Surrogate-model predictions for known or invented materials.

Calculations on NaSn3OsF3 (R3m, No. 160) with ML-r2SCAN yield a conduction-band effective mass of 0.51 m0.
With ML-r2SCAN, we obtain for KSr3TaO6 (R-3c, No. 167) a conduction-band effective mass of 1.20 m0.